All values below are estimates from a machine-learned model of what the named method would give, not calculations or measurements. Some random noise has been added.

We report the ML-r2SCAN+rVV10 relaxed work of separation (impurity left on the energetically preferred surface) for Ag (111) on Ca-ended orthorhombic perovskite-type CaSnO3 (010) with 11.8 atoms/nm² of Mg where the two meet (remark: this method failed a lab check: a work of adhesion's change between two substrates) as 1.7 J m-2.
For a film of Ni (001) on X2 oxyorthosilicate-type Y2SiO5 (001) with O at a dose of 6.2e14 cm^-2 at the interface (remark: not checked against measurements), the ML-DFT-r2SCAN relaxed adhesion energy (work per area to split the interface, minimized over which surface keeps the impurity) is 0.6 J m-2.
Property: relaxed separation energy per unit area; system: Pt (111) in contact with fluorite-type CeO2 (111) across an interface containing H at a coverage of 0.15 ML (remark: this method failed a lab check: a work of adhesion's change between two substrates); ML-r2SCAN+rVV10 value: 1.0 J m-2.
Evaluating the relaxed interfacial work of separation for the Al (111)/tugarinovite-type MoO2 (010) junction incorporating 3.7e14 atoms/cm² of F (remark: this method has passed no lab check, and failed one on pairs that react) with ML-r2SCAN+rVV10 gives 2.62 J m-2.
The entry for the interface between Al (001) and Ti-ended aluminium diboride-type TiB2 (0001) containing a sheet density of 3.2e14 Mn atoms per cm² (remark: not checked against measurements) records the ML-DFT-r2SCAN work of separation (relaxed separated slabs minus the joined interface, per unit area, with the impurity on its preferred side) as 4.03 J m-2.
Applied to the Os (0001)/B-ended aluminium diboride-type NbB2 (0001) interface with S at 0.89 monolayer coverage (remark: not checked against measurements), ML-DFT-r2SCAN gives the relaxed work of adhesion as 0.83 J m-2.
With exchange and correlation described by ML-DFT-r2SCAN, the relaxed film-substrate work of separation for Pd (111) on rock salt-type CaO (110) with Si at an areal density of 7.0 nm^-2 between them (remark: not checked against measurements) is 0.8 J m-2.
For the interfacial work of separation (both surfaces relaxed, impurity retained by the one that binds it more strongly) for an overlayer of Au (001) on rock salt-type MgO (001) with an amount of Cr equivalent to 1/3 ML at the buried interface (remark: this method failed a lab check: a work of adhesion's change between two substrates), the ML-r2SCAN+rVV10 value is 0.9 J m-2.
For the CuPd (110)/Sr-ended cubic perovskite-type SrVO3 (001) boundary decorated with 5.5e14 atoms/cm² of S (remark: this method has passed no lab check, and failed one on pairs that react), the ML-r2SCAN+rVV10 relaxed interfacial work of separation is about 1.4 J m-2.
Our ML-DFT-r2SCAN estimate of the work of separation after relaxation for Ru (0001) on O-ended delafossite-type PdCoO2 (0001) with S at 12.5 atoms per nm² trapped beneath the film (remark: not checked against measurements) is 0.5 J m-2.
Modelling Sn (100) on Si3N4 (0001) (β-silicon nitride type) with a sheet density of 3.3e14 N atoms per cm² between them (remark: not checked against measurements) with ML-DFT-r2SCAN, one finds that the film-substrate work of separation (including relaxation, with the impurity remaining on the surface where it is more stable) is 0.5 J m-2.
